| formula | space group | system | method | remark | result |
|---|---|---|---|---|---|
| Cd4O3S | #31 | - | ML-r2SCAN+rVV10 | - | hole mass 1.5 m_e |
| FeIn2Al2O6N | #186 | - | ML-DFT (r2SCAN) | - | hole mass 5 m_e |
| Na(110)/V2O5(001) | - | - | ML-r2SCAN+rVV10 | this method failed a lab check | work of separation 2.3 J/m² |
| UO2(PO3)2·6H2O | #36 | - | ML-hybrid DFT (HSE06) | - | predicted band gap 4.4 eV |
| lithium metaarsenate (LiAsO3) | #148 | (14-50) facet | ML-r2SCAN+rVV10 | - | ionization potential 7.5 eV |
| Sr3(SbO4)2 | #15 | - | ML-DFT (r2SCAN) | - | shear modulus 36 GPa |
| Im-3m Li(110)/P3_221 SiO2(01-11) contact | - | - | ML-r2SCAN+rVV10 with HSE06 band edges | this method failed a lab check | electron barrier 1.8 eV |
| RuIrAsTeBi2 | P21 | (001) surface | ML-r2SCAN+rVV10 | - | ionization potential 4.7 eV |
| Au2InAlS4 (010) surface | #42 | from the bulk band edges | ML-DFT (r2SCAN) | - | ionization potential 6.0 eV |
| C5H8LiNO4 | #2 | - | ML-r2SCAN+rVV10 | - | mean electron mass 7 electron masses |
| Pb3Mo4O13 | #51 | neutral oxygen vacancy, O-rich | ML-DFT (r2SCAN) | - | defect formation energy 3.9 eV |
| Cd3BeTe4 | I-42m | F on Te's site | ML-hybrid DFT (HSE06) | further charges may be stable | transition level above valence band (+1/0) 1.3 eV |